Surrogate-model predictions

crystal, theory, remark, work of separation [J/m²]
cubic Pd(111) deposited on tetragonal Nb₅Te₄(110), surrogate r2SCAN+rVV10, -, 2.49
tetragonal MoO₂(001) deposited on cubic PbS(100), surrogate r2SCAN+rVV10, this method failed a lab check: work of separation, 0.78